Machine-learning estimates, not calculations

wurtzite GaN in P63mc, complex of Ca in place of one Ga atom and interstitial Cl | estimated HSE06 (remark: shallow levels aren't counted) | transition level above valence band (+1/0) 0.29 eV
quartz (SiO2) in P3221, Mg on Si's site next to interstitial Fe | ML-estimated HSE06 (remark: shallow levels aren't counted) | +1/0 level, VBM-referenced 2.46 eV
silicon, S on Si's site next to interstitial Cr | ML-predicted HSE06 (remark: shallow levels aren't counted) | (+1/0) level measured from the valence band maximum 0.97 eV
wurtzite AlN, nearest-neighbor pair of zinc at an aluminum site and a sodium atom occupying an aluminum site | ML-predicted HSE06 (remark: shallow levels aren't counted) | position of the 0/-1 level above the VBM 1.03 eV
monoclinic ZrO2 in P21/c, Nb on the Zr sublattice adjacent to the Mn_Zr substitutional defect | estimated HSE06 (remark: shallow levels aren't counted) | +3/+2 level relative to the VBM 0.39 eV
diamond (C), Se substitutional neighboring the vanadium interstitial | ML-predicted HSE06 (remark: shallow levels aren't counted) | ε(0/+) − Ev 3.45 eV
HfZrO4 in Pc, Se_O substitutional defect immediately neighbouring the La_Zr substitutional defect, an ordered alloy | surrogate HSE06 (remark: shallow levels aren't counted) | ε(-1/-3) referenced to the valence band edge 5.46 eV
2H-MoS2, Li-on-Mo substitution as a nearest neighbour of the C-on-S substitution | ML-HSE06 (remark: shallow levels aren't counted) | transition level above valence band (-1/-2) 1.15 eV
beta-Si3N4, La on Si's site next to interstitial H | ML-HSE06 (remark: shallow levels aren't counted) | ε(0/-2) − E_V 4.23 eV
tetragonal GeO2, Zn_Ge-V_Ge pair | ML-HSE06 (remark: shallow levels aren't counted) | E(-2/-4) − E_VBM 2.35 eV
anatase TiO2, substitutional Mg on the Ti site with the Re-on-Ti substitution as its nearest neighbour | ML-predicted HSE06 (remark: shallow levels aren't counted) | transition level above valence band (+3/+1) 0.84 eV
cubic Y2O3 in Ia-3, C on the Y sublattice as a nearest neighbour of the Y_O substitutional defect | ML-predicted HSE06 (remark: shallow levels aren't counted) | thermodynamic charge transition level (+6/+4) from the valence band 1.74 eV
4H-SiC in P63mc, Sc on Si's site next to interstitial Li | ML-predicted HSE06 (remark: shallow levels aren't counted) | (+1/0) level measured from the valence band maximum 0.12 eV
β-Ga2O3, nearest-neighbour configuration of interstitial O and Cu at an interstitial site | ML-estimated HSE06 (remark: shallow levels aren't counted) | ε(+1/0) − E_V 2.66 eV
cubic BAs, B on As's site next to Li on B's site | estimated HSE06 (remark: shallow levels aren't counted) | transition level above valence band (+1/0) 0.19 eV
α-Al2O3, La occupying one Al site and Lu occupying one Al site on neighbouring sites | ML-HSE06 (remark: shallow levels aren't counted) | transition level for -1/-2 relative to the VBM 8.09 eV
rock-salt MgO, Sn_Mg-V_O pair | estimated HSE06 (remark: shallow levels aren't counted) | ε(+3/+2) − E_V 1.43 eV
monoclinic HfO2 in P21/c, interstitial Li beside F substituting for O | surrogate HSE06 (remark: shallow levels aren't counted) | energy of the +2/0 transition above the valence band top 5.02 eV
Si2N2O in Cmc21, complex of yttrium in place of one silicon atom and a nitrogen interstitial | ML-HSE06 (remark: shallow levels aren't counted) | E(-1/-2) − E_VBM 3.84 eV
bixbyite In2O3, nearest-neighbour configuration of an extra C atom between lattice sites and substitutional Fe on the In site | estimated HSE06 (remark: shallow levels aren't counted) | location of ε(+4/+3) above the valence band edge 0.56 eV
rutile SnO2, substitutional Sb on the Sn sublattice next to Si substituting for Sn | estimated HSE06 (remark: shallow levels aren't counted) | energy of the +2/+1 transition above the valence band top 0.16 eV
hexagonal BN, Al on the B site paired with Mo at a B site | surrogate HSE06 (remark: shallow levels aren't counted) | thermodynamic +2/+1 level above the valence band 1.13 eV
cubic Sc2O3 in Ia-3, nearest-neighbor pair of an extra, interstitial iron atom and titanium in place of one scandium atom | ML-HSE06 (remark: shallow levels aren't counted) | energy of the +3/+2 transition above the valence band top 2.32 eV
ZB GaAs, F interstitial beside Zn in place of one Ga atom | estimated HSE06 (remark: shallow levels aren't counted) | energy of the 0/-2 transition above the valence band top 0.61 eV